Estimates, from a fitted model

For each compound: ML-estimated specific electrical resistance [μΩ cm]; ML-estimated formation enthalpy per atom [eV/atom]
GaSi2Au (space group P4/mmm), 28.6, -0.03
TmBiPt, 122, -1.1
SNi2, 64, -0.37
Cu2W2C, 43.7, 0.06
Ni2AlGe, 28.5, -0.47
Zn2Re2O7, 284, -1.7
Yb3Al2Si2, 85, -0.62
Hf5Ga2.32Sn0.68, 144, -0.50
LaNbSb3 (space group Pbcm, orthorhombic), 83, -0.77
Ca3Au4Sn13, 41.2, -0.36